Machine-learning estimates, not calculations

alpha-aluminum oxide (No. 167), Mo–La complex (MoAl–LaAl) by ML-estimated HSE06 (remark: shallow levels aren't counted) => charge-state transition level (2+/+) referenced to the VBM 2.72 eV
alpha-quartz germania (No. 152), Li–P complex (Liᵢ–P_Ge) by ML-predicted HSE06 => binding energy of the complex for (P_Ge-Liᵢ)[2+] from P_Ge[+] + Liᵢ[+] (energy released on pairing) -0.73 eV
monoclinic HfO2 (P21/c), interstitial F next to interstitial Fe by ML-predicted HSE06 => binding energy of the complex for (Fᵢ-Feᵢ)[2+] from Fᵢ[-] + Feᵢ[3+] (energy released on pairing) 1.11 eV
4H-silicon carbide (No. 186), N–Al complex (Nᵢ–Al_Si) by ML-HSE06 (remark: shallow levels aren't counted) => charge-state transition level (-/2-) referenced to the VBM 2.65 eV